Approximate values from a learned model

Cu3In5PtZn2Zr4 (Pmmm, orthorhombic) by ML-DFT-r2SCAN => bulk modulus 116 GPa
CdS6Ta3 (P6_322, hexagonal) by ML-DFT-r2SCAN => bulk modulus 69 GPa